Surrogate-model predictions for real and hypothetical materials (not simulated directly).

[ML-HSE06] amorphous Si73Sr27 oxynitride with 32% N (remark: a learned potential made the glass): predicted E_g including tail states = 4.29 eV
[ML-r2SCAN] non-crystalline Al0.45Si0.3Y0.25O1.39N0.17 (remark: a learned potential made the glass): predicted E_g including tail states = 3.80 eV